Estimates only: a machine-learned model predicted what each named method would give, and no value below is a calculation or measurement. Some random noise has been added.

For interstitial boron attached to the In3V complex in Ge, estimated HSE06 gives the capture energy (drop in energy on adding one neutral interstitial to the neutral cluster) as about 3.41 eV.
The estimated r²SCAN number for the interfacial segregation energy of the copper interstitial at the La/Si(110) interface (remark: an idealized interface) is about -2.22 eV.
The binding energy (positive if they attract) (between neutral defects) for a palladium interstitial next to a substitutional aluminum dopant (Pd_i–Al_Si) in diamond cubic Si, according to estimated HSE06, is 1.24 eV.
The table lists the estimated r²SCAN segregation energy (minimum dopant energy over interface sites minus its energy within the semiconductor) for a substitutional tin atom at the boundary between Si(001) and a film of a-Ta$_{0.7}$La$_{0.3}$O$_{2.2}$ (remark: an idealized interface; a learned potential made the glass) as 0.13 eV.
With the estimated r²SCAN+rVV10 functional, the relaxed separation work for an overlayer of Ag(111) on GeO$_2$(101) (rutile type) with fluorine at a coverage of 0.83 ML at the buried interface (remark: this method failed a lab check: a work of adhesion's change between two substrates) works out to about 1.8 J m⁻².
For the work of adhesion (energy per area to part the interface into relaxed surfaces, leaving the impurity where the energy is lower) of Rh(001) deposited over 7.9e14 atoms/cm² of fluorine on scheelite-structured BaWO$_4$(001) (remark: this method failed a lab check: a work of adhesion's change between two substrates), estimated r²SCAN+rVV10 yields 1.08 J m⁻².
Checked the estimated r²SCAN relaxed film-substrate work of separation for an overlayer of Nb(110) on ZrO$_2$(100) (polar orthorhombic hafnia type) with 3.9 atoms of phosphorus per square nanometre at the buried interface (remark: not checked against measurements) and got 1.5 J m⁻².
For an interstitial boron atom bound to the dopant-decorated vacancy Be2V in diamond cubic Si (Fd-3m) (remark: all defects neutral), the binding energy of the added interstitial at the estimated HSE06 level of theory is 4.4 eV.
We report the estimated HSE06 binding energy E_b (neutral pair from neutral constituents, positive means attraction) for a complex of vanadium incorporated on the magnesium sublattice and carbon incorporated on the oxygen sublattice in magnesium oxide as 6.46 eV.
For the work of separation after relaxation of the interface between Os(0001) and B-terminated aluminium diboride-structured ScB$_2$(0001) containing sulfur at an areal density of 3.3 nm^-2 (remark: this method has passed no lab check, and failed one on pairs that react), estimated r²SCAN+rVV10 yields 2.1 J m⁻².
The value we adopt for the estimated HSE06 E_bind (> 0 is attractive) for neutral pair from neutral constituents of beryllium replacing zirconium paired with iron in an interstitial position in baddeleyite (zirconium(IV) oxide) is about 5.8 eV.
Within the estimated HSE06 approximation, the cluster binding energy (isolated neutral vacancy and dopants minus the neutral cluster) for a monovacancy with two C and one In substituted in its first shell in Ge (germanium) takes the value 1.5 eV.
For the Ta-F pair (Ta_i–F_i) in zircon-type ZrSiO4, the estimated HSE06 pairing energy for neutral pair from neutral constituents (positive = bound) is 5.8 eV.
The incremental interstitial binding energy obtained with estimated HSE06 for the defect in α-germanium made by adding interstitial sulfur to a vacant site bordered by four As in substitutional positions (remark: all defects neutral) is 0.52 eV.
Q: What is the estimated r²SCAN interface segregation energy (lowest-energy interface site minus semiconductor bulk site) for ruthenium at an interstitial site where a-Lu$_{0.8}$Ti$_{0.2}$O$_{1.6}$ meets Si(001) (remark: an idealized interface; a learned potential made the glass)? A: -0.4 eV.
This section concerns Cd(0001) bonded to M′-fergusonite-structured YTaO$_4$($\bar{1}$11) with oxygen at an areal density of 5.8 nm^-2 in between (remark: this method failed a lab check: a work of adhesion's change between two substrates), whose separation energy per unit area (after relaxation, impurity kept on the side that minimizes the energy) in estimated r²SCAN+rVV10 is about 1.1 J m⁻².
Property: interfacial work of separation; system: the TiN(001)/ZrO$_2$(100) (polar orthorhombic hafnia type) interface with 7.0 atoms of boron per square nanometre (remark: not checked against measurements); estimated r²SCAN value: about 1.3 J m⁻².
System: Mg on Zn's site next to S on Se's site in zinc-blende ZnSe (F-43m); functional: estimated HSE06; binding energy Eb (positive means attraction) for neutral pair from neutral constituents: 1.0 eV.
